At the ML-r2SCAN+rVV10 level, Ge2As2S7 in Pba2 (at 300 K) shows a lattice thermal conductivity κ_pure of isotopically pure material of 0.87 W/mK.

According to ML-r2SCAN, a (101̄0)-oriented surface of Ti₂GaN in No. 194 has an E_surf of 1.76 J/m2.